# Properties predicted by machine learning for real and hypothetical materials

At the ML-DFT (r2SCAN) level, NaO2Sc in #194 shows a hole effective mass of 2.26 m0. According to ML-DFT (r2SCAN), AgCs23F48Pb7 in #44 has a hole effective mass of 10.8 m0. At the ML-r²SCAN+rVV10 level, C7H5BrN2 in #14 shows a hole effective mass of 5.4 m0. At the ML-DFT (r2SCAN) level, Cs9SmZn3O9 in C2/c shows a hole effective mass of 12.3 m0.